Estimates for ideal, clean interfaces

Sc2C (10-10) [P-3m1] on Cr3C (010) [Pnma] by ML-predicted r2SCAN+rVV10 -> work of separation 3.7 J/m²
Cu (111) [Fm-3m] on PaAs2 (001) [P4/nmm] by ML-predicted r2SCAN+rVV10 -> work of separation 2 J/m²